## (110) cubic Dy2Ca3Ge3O12 surface (Ia-3d, #230)
ML-r²SCAN results
remark: 4f levels left out
ionisation energy: 5.33 eV

## Si3H13C6NO5 (P-1), (100) surface
ML-r²SCAN+rVV10 results
ionisation energy: 5.90 eV

## (0001) rhombohedral PaSc3Tl3S8 surface (R-3m, #166)
ML-r²SCAN+rVV10 results
ionisation energy: 3.03 eV

## Np3NbBi4O16 (P-1), (010) surface
ML-r²SCAN+rVV10 results
ionisation energy: 5.38 eV